Predictions of a model fitted to DFT for materials that may not exist (not first-principles results):

orthorhombic MnBr3 (Fddd) by ML-rev-vdW-DF2 => energy of the lowest non-ferromagnetic order relative to the ferromagnetic state -1 meV per magnetic atom